Machine-learning estimates, not calculations

Q: What does surrogate r2SCAN+rVV10 give for hexagonal Zr(101̄0) on an orthorhombic BaCeO₃(010) substrate (remark: this method failed a lab check: work of separation)?
A: The ideal work of separation (W_sep) is 2.16 J m-2.

Q: What does surrogate r2SCAN+rVV10 give for cubic LaSn₃(100) on a monoclinic TaAs₂(201̄) substrate?
A: The ideal work of separation (W_sep) is 1.9 J m-2.